ZrTi2B6 (C2/m) by ML-r2SCAN+rVV10 -> bulk modulus 254 GPa
EuNpO4 (C2/c, No. 15) by ML-r2SCAN (remark: without LO-TO splitting) -> top optical phonon 636 cm⁻¹